Machine-learning estimates for real and hypothetical materials (not calculations)

- a-Hf0.52Y0.26Ta0.22O1.98: ML-r2SCAN with HSE06's shift (remark: a learned potential made the glass; this method failed a lab check) estimated Tauc band gap 5.1 eV
- Ca0.5Pb0.5Zr0.25Hf0.75O3/Sr0.5Pb0.5Hf0.25Ti0.75O3 on PrScO3(001): an ML model of a dielectric-dependent hybrid+SOC (remark: this method failed a lab check) valence-band offset (first layer minus the second layer) 0.1 eV
- hexagonal Pr3NiAlO7 (P63, no. 173): ML-r2SCAN and HSE06 total (electronic + ionic) dielectric constant 16
- tetragonal PdS (P42/m, no. 84), point defect N_i, at the allowed chemical potentials that minimize its formation energy: ML-r2SCAN with HSE06 band edges (remark: further charges may be stable) E_form (EF at midgap) 3.8 eV
- tetragonal GaAlN2 (I-42d, no. 122), point defect Se_N, at the allowed chemical potentials that minimize its formation energy: ML-r2SCAN with HSE06 band edges (remark: further charges may be stable) E_form (EF at midgap) 2.7 eV
- potassium in cobalt at 700 K: ML-r2SCAN meta-GGA GB segregation free energy -1.9 eV
- monoclinic C5H8O7N2Se2 (C2/c, no. 15): ML-r2SCAN+rVV10 me* 5 m0
- rhombohedral Ti2W2AlC3 (R-3m, no. 166): ML-r2SCAN meta-GGA average linear thermal expansivity at T = 300 K 6 ppm/K
- triclinic YPuSe3 (P-1, no. 2): ML-r2SCAN meta-GGA bulk modulus B0 53 GPa
- tetragonal Sc4ZnGa (110) surface (P4/mcc, no. 124): ML-r2SCAN meta-GGA work function Φ 3.2 eV
- tetragonal Ba2Mg3O5 (P4/nmm, no. 129), point defect V_Mg^{×}, Mg-rich: ML-r2SCAN meta-GGA formation enthalpy 7.0 eV
- a-B0.53Ta0.4La0.07O1.9: ML-r2SCAN+rVV10 (remark: a learned potential made the glass) Young's modulus (Y) 64 GPa
- tetragonal CuHg2MnS4 (I-42m, no. 121), point defect V_Cu^{×}, Cu-rich: ML-r2SCAN meta-GGA formation enthalpy 1.6 eV
- Ti8H10N2O7S (P-1): ML-r2SCAN+rVV10 estimated bandgap energy 0.9 eV
- a-Ge0.83Hf0.17O2: ML-r2SCAN+rVV10 (remark: a learned potential made the glass) ΔEf -2.0 eV per atom
- Ni0.72Ta0.06B0.16P0.06 amorphous alloy: ML-r2SCAN meta-GGA (remark: a learned potential made the glass; the modulus is about 15% above a fully relaxed glass's) Young's modulus (Y) 137 GPa
- Co5Au (P-3m1), (11-20) surface: ML-r2SCAN meta-GGA work function Φ 4.9 eV
- tetragonal Ir3Si (P4/mmm, no. 123): ML-r2SCAN meta-GGA plasma frequency 5.5 eV
- monoclinic Rb2O2F3 (C2/c, no. 15): ML-r2SCAN meta-GGA average linear thermal expansivity at T = 300 K 34 ppm/K
- monoclinic SrCa4O5 (C2/m, no. 12), point defect Ca_i, at the allowed chemical potentials that minimize its formation energy: ML-r2SCAN with HSE06 band edges (remark: further charges may be stable) E_form (EF at midgap) 3.5 eV
- orthorhombic Au2MnWIr4 (Pmm2, no. 25): ML-r2SCAN meta-GGA bulk modulus B0 249 GPa
- indium phosphide–In0.0625Al0.3125Ga0.625As0.125Sb0.875 heterointerface on a (001) In0.75Al0.25As substrate: ML-HSE06+SOC (remark: this method failed a lab check) valence-band offset (first layer minus the second layer) -0.9 eV
- Ta2Te3 bilayer: ML-r2SCAN+rVV10 (remark: this method failed a lab check) ideal work of separation 0.35 J m-2
- monoclinic CaBiScSe4 (10-1) surface (P2/m, no. 10): ML-r2SCAN meta-GGA valence band maximum below the vacuum level 5.2 eV
- hexagonal Zr6CoSi2 (P-62m, no. 189): ML-r2SCAN meta-GGA formation energy per atom -0.5 eV per atom
- tetragonal Si5PdRh2Se13 (P-4, no. 81): ML-r2SCAN+rVV10 me* 1.4 m0
- orthorhombic NaCaScGeO5 (001) surface (Cmme, no. 67): ML-r2SCAN meta-GGA valence band maximum below the vacuum level 5.0 eV
- a-Nb0.35Te0.46Se0.19: ML-r2SCAN+rVV10 (remark: a learned potential made the glass) Young's modulus (Y) 36 GPa
- a-Ta0.46Si0.41La0.13O2.165: ML-r2SCAN meta-GGA (remark: a learned potential made the glass) estimated Eg including tail states 3.9 eV
- Al2SnO5 (Cmcm), interstitial Sn: ML-r2SCAN with HSE06 band edges (remark: further charges may be stable) E(1+/0) - E_VBM 4.4 eV
- F-43m GaN(110) on R-3m Bi2Te2S(0001), fit 2: ML-r2SCAN+rVV10 with HSE06 band edges valence-band offset (film minus the substrate) -0.7 eV
- orthorhombic BaCaSi (001) surface (Pnma, no. 62), from the bulk band edges: ML-HSE06 hybrid DFT valence band maximum below the vacuum level 2.2 eV